Ba2Sr3Fe5S5O5 in P21/m, (100) surface, from the bulk band edges by ML-HSE06 → ionization energy 4.23 eV